Approximate values from a learned model for possibly hypothetical materials (not calculations):

ML-r2SCAN run on Mg3Hf2ZrN6 in C2/m, #12 finished: Fröhlich coupling constant α for holes = 1.3
ML-r2SCAN+rVV10 and r2SCAN run on Tl2SnSb2S6 in P-3, #147 finished: Fröhlich coupling constant α for holes = 2.1